Surrogate-model predictions for possibly hypothetical materials (not simulated directly).

Calculations on amorphous silicon lanthanum aluminum oxide (Si₀.₃₄La₀.₃₃Al₀.₃₃O₁.₆₇) with ML-r²SCAN (remark: a learned potential made the glass) yield a static relative permittivity εr of 11.9. With ML-r²SCAN, we obtain for amorphous La48Nb28Ga24 oxide (remark: a learned potential made the glass) a static relative permittivity εr of 20.9. Calculations on a-Te-In-Sb-Ge (10 at.% In, 8 at.% Sb and 3 at.% Ge, balance Te) with ML-r²SCAN (remark: a learned potential made the glass) yield a static relative permittivity εr of 36.9. Calculations on amorphous aluminum zinc tellurium oxide (Al₀.₅Zn₀.₂₈Te₀.₂₂O₁.₄₇) with ML-r²SCAN (remark: a learned potential made the glass) yield a static relative permittivity εr of 11.4. Calculations on a-Ti₃₄.₂Sr₁₀.₂O₉.₄N₄₆.₁ with ML-r²SCAN (remark: a learned potential made the glass) yield a static relative permittivity εr of 25.7. Calculations on a-Se-Sb-Sn (19 at.% Sb and 18 at.% Sn, balance Se) with ML-r²SCAN (remark: a learned potential made the glass) yield a static relative permittivity εr of 27.3. With ML-r²SCAN, we obtain for amorphous Ge30Se42Te19S9 (remark: a learned potential made the glass) a static relative permittivity εr of 10.9. With ML-r²SCAN, we obtain for a-Al-H-C (15 at.% H and 10 at.% C, balance Al, 2.000 g/cc) (remark: a learned potential made the glass) a static relative permittivity εr of 14.4. With ML-r²SCAN, we obtain for amorphous Si66P20Zr14 oxide (remark: a learned potential made the glass) a static relative permittivity εr of 5.06. Calculations on amorphous Si81La19 oxynitride with 24% N with ML-r²SCAN (remark: a learned potential made the glass) yield a static relative permittivity εr of 8.8. With ML-r²SCAN, we obtain for amorphous niobium gallium silicon lanthanum oxide (Nb₀.₆₈Ga₀.₁₃Si₀.₁La₀.₀₉O₂.₂₃) (remark: a learned potential made the glass) a static relative permittivity εr of 18.3. Calculations on a-Al₂₆.₉B₁₁.₄La₇.₃O₂₆.₁N₂₈.₃ with ML-r²SCAN (remark: a learned potential made the glass) yield a static relative permittivity εr of 11.9.